Estimates, from a fitted model

Columns: ML-estimated band-gap energy [eV]; ML-estimated total thermal conductivity [W/mK]
CsCaI3, 5.16, 0.57
Gd3Mg0.5Si0.9Ge0.1S7, 2.82, 1.07
Sm2MnCu0.2Ni0.8O6, 1.40, 2.59
tetragonal SrAg2GeSe4 (I-42m), 1.36, 0.52
Zn0.97Ca0.03O, 3.28, 16.9
Cd0.3Ba0.7In4Sb4Se, 0.39, 1.24
MoPdO4, 1.55, 6.1
La0.85Pr0.15Br3, 5.13, 0.67